Output of a DFT surrogate (not calculations)

Calculations on monoclinic nickel gallium oxide Ni2Ga2O5 [C2/m] with ML-r²SCAN+U yield a shear modulus of 79 GPa.